A fitted model's guesses for real and hypothetical materials (not simulated directly)

Q: What does ML-r²SCAN give for Dy3Sb5O12 (I-43m, No. 217)?
A: The ε_s is 19.2.

Task: estimate the ML-r²SCAN result for the FeZn/a-HfO2 interface (remark: a learned potential made the glass).
Answer: work of separation W_sep without relaxation 1.02 J/m²

Q: What does ML-r2SCAN+rVV10 give for Be(0001)/ε-TaN-structured TaN(11−20) (remark: this method failed a lab check)?
A: The separation work is 2.09 J/m².

Q: What does ML-r²SCAN give for CaFe2O4-type BaLa2O4?
A: The electronic dielectric permittivity ε_el (r2SCAN meta-GGA) is 4.20.

Task: estimate the ML-r2SCAN+U result for a neutral V_O center in CdNiGe2O6 (C2/c, No. 15) (O-rich).
Answer: E_f 3.56 eV

Q: What does ML-HSE06+SOC give for the interface of Ga0.9375In0.0625As with Al0.3125Ga0.6875As0.625P0.375 (substrate: GaAs(001)) (remark: this method failed a lab check)?
A: The conduction band lineup (Al0.3125Ga0.6875As0.625P0.375 measured from In0.0625Ga0.9375As) is 0.36 eV.

Q: What does ML-r2SCAN+rVV10 give for the (01-12) surface of Ir3S (R-3c)?
A: The vacuum work function is 5.25 eV.

Task: estimate the ML-r2SCAN with HSE06 band edges result for Fe3Si on Si(110), with segregated B (remark: this method failed a lab check).
Answer: φ_Bn 0.52 eV

Task: estimate the ML-r2SCAN+rVV10 with HSE06 band edges result for TiSi2(001) (Fddd) on a MgO(100) (Fm-3m) substrate (remark: this method failed a lab check).
Answer: φ_Bn 2.73 eV

Q: What does ML-HSE06 give for Na4(OH)3I (P2_1/m, No. 11)?
A: The predicted E_gap is 4.86 eV.

Task: estimate the ML-HSE06+SOC result for the interface of Ga0.8125In0.1875Sb with In0.375Al0.625As0.5625Sb0.4375 (substrate: In0.125Al0.875Sb(001)) (remark: this method failed a lab check).
Answer: conduction band lineup (In0.375Al0.625As0.5625Sb0.4375 measured from In0.1875Ga0.8125Sb) 0.20 eV

Q: What does ML-r2SCAN+rVV10 give for KAsTe2 (C2)?
A: The bulk modulus B_0 is 14.1 GPa.

Q: What does ML-r²SCAN give for the (110) surface of Sr5Sb2O2 (Ima2, No. 46)?
A: The surface energy per unit area is 0.63 J/m².

Q: What does ML-r²SCAN give for Ca6V2MnHfMo2O18 (Immm, No. 71)?
A: The bulk modulus B_0 is 178 GPa.

Task: estimate the ML-r2SCAN+rVV10 result for Zn3Al2Se6 (C2, No. 5).
Answer: shear modulus G 28.0 GPa

Q: What does ML-RPBE give for the (11-21) surface of Mn4CuGaC2 (P-6m2, No. 187)?
A: The E_ad of H using RPBE is -0.40 eV.

Task: estimate the ML model of a dielectric-dependent hybrid+SOC result for the interface of β-Ga1.25Al0.75O3 with β-In0.5Al0.5GaO3 (substrate: β-Al0.5In0.25Ga1.25O3(010)) (remark: this method failed a lab check).
Answer: valence band lineup (β-Al0.75Ga1.25O3 measured from β-Al0.5In0.5GaO3) -0.18 eV

Task: estimate the ML-r2SCAN+U result for AlCrO2(OH)2 (Pm, No. 6) (remark: without LO-TO splitting).
Answer: top zone-centre optical mode 2947 cm⁻¹

Task: estimate the ML-r2SCAN+rVV10 result for non-crystalline Si43Te18S39 (remark: a learned potential made the glass).
Answer: Young's modulus E 21.2 GPa

Q: What does ML-r2SCAN+rVV10 give for the (11-20) surface of KAcTeSe (R3m, No. 160)?
A: The ionization potential (IP) is 4.57 eV.

Task: estimate the ML-r²SCAN result for BaSe (P6_3/mmc, No. 194).
Answer: high-frequency relative permittivity 4.89

Task: estimate the ML-r2SCAN+rVV10 result for the ZnC4H2O4(H2O)2 homobilayer (remark: this method failed a lab check).
Answer: work of adhesion (W_ad) 0.621 J/m²

Q: What does ML-HSE06 on a learned potential's paths give for selenium interstitial migration in Cu2Se3 (Pnma, No. 62) (path: the easiest)?
A: The E_m is 0.35 eV.

Q: What does ML-r2SCAN+rVV10 with HSE06 band edges give for the IrO2(110)/1L PdS2 contact (remark: this method failed a lab check)?
A: The φ_Bn is 1.14 eV.

Q: What does ML-HSE06+SOC give for Si0.65625Ge0.34375/Si0.21875Ge0.78125 on Si0.75Ge0.25(001) (remark: this method failed a lab check)?
A: The valence band lineup (Si0.65625Ge0.34375 measured from Si0.21875Ge0.78125) is -0.46 eV.

Q: What does ML-r²SCAN give for WPt4Ag (Pmmm, No. 47)?
A: The bulk modulus B_0 is 244 GPa.

Task: estimate the ML-RPBE result for the (110) surface of FeNi3Al4 (Im-3m).
Answer: E_ad of H using RPBE -0.33 eV

Task: estimate the ML-r²SCAN result for the (0001) surface of Sc2OS (P6_3/mmc, No. 194).
Answer: surface energy per unit area 1.29 J/m²

Task: estimate the ML-r2SCAN+rVV10 result for bilayer Zr2PTe2 (remark: this method failed a lab check).
Answer: work of adhesion (W_ad) 0.361 J/m²

Q: What does ML-r2SCAN, from the Fermi surface give for Ti4HfN4 (R-3m, No. 166)?
A: The average plasma frequency is 3.90 eV.

Task: estimate the ML-DD-RSH-CAM result for an As_Se center in ordered MgTe0.75Se0.25 (Pmn2_1, No. 31) (remark: further charges may be stable).
Answer: trap level E_t − E_v (+1/0) 0.76 eV

Q: What does ML-RPBE give for the (11-23) surface of Zr3Bi (R-3c, No. 167)?
A: The RPBE adsorption energy of OOH is 1.76 eV.